ML-r2SCAN with HSE06 band edges predicts that F at the Cl position (FCl) in molybdenum oxytrichloride (P4̄2₁m, tetragonal) (remark: further charges may be stable) has a transition level ε(+1/0) measured from the VBM of 0.92 eV. ML-r2SCAN+rVV10 gives InSi2Sb (I-42d) (at 300 K) a lattice thermal conductivity κ_pure of isotopically pure material of 25.4 W/mK. ML-r2SCAN+rVV10 predicts that lanthanum zirconium oxide glass (Zr/(La+Zr) = 0.33) (remark: a learned potential made the glass) has a density of 6.00 g/cm³. ML-r2SCAN+rVV10 with HSE06 band edges gives In at the Cd position (InCd) in Cd₄TeSeS₂ (I4̄2m, tetragonal) (remark: further charges may be stable) a transition level ε(+1/0) measured from the VBM of 1.59 eV. ML-r2SCAN+rVV10 predicts that an isolated Mg impurity in bismuth (R3̄m, rhombohedral) has a solution energy relative to the elemental solute of 0.38 eV. ML-r2SCAN+rVV10 predicts that CuZnScTe₃ (C2/m, monoclinic) has a bulk modulus B of 45.5 GPa. ML-PBEsol predicts that Ca5Al9 (R-3m) has a bulk modulus B of 54 GPa. ML-r2SCAN+rVV10 gives a RbI(100)/Cu₂ZnSnS₄(001) stack, lattice match 3 (remark: this method failed a lab check) a work of separation of 0.42 J/m². ML-r2SCAN+rVV10 with HSE06 band edges predicts that Ti(0001) on BaMg₂P₂(101̄1) (remark: this method failed a lab check) has an electron barrier height of -0.01 eV. ML-r2SCAN+rVV10 gives RbTl₈Br(011̄2) surface (P3m1, trigonal) a surface energy γ of 0.37 J/m². ML-r2SCAN+rVV10 with HSE06 band edges gives single-layer ZrSe₂ contacted by Ir(111) (remark: this method failed a lab check) an electron barrier height of 0.47 eV. ML-r2SCAN gives Cu₂CdAlPSe₃ (Cm, monoclinic) (remark: without LO-TO splitting) a maximum zone-center phonon frequency (no LO-TO splitting) of 415 cm^-1. ML-r2SCAN+rVV10 with HSE06 band edges gives an AlGa₃N₄(010) [wurtzite (11-20)]/Ca₃SiO(110) stack, lattice match 2 a hole barrier from the film into the substrate of -2.86 eV. ML-r2SCAN+rVV10 gives the Bi(0001)–polar orthorhombic hafnia-type ZrO₂(100) interface (remark: this method failed a lab check) a work of separation of 0.37 J/m². ML-r2SCAN+rVV10 with HSE06 band edges gives Fm-3m ScSb(100) on Fm-3m CeO2(111) (remark: this method failed a lab check) an electron barrier height of 0.72 eV. ML-r2SCAN with HSE06 band edges predicts that Mo3Si on F-terminated diamond(001) (remark: this method failed a lab check) has an electron barrier height of 1.05 eV.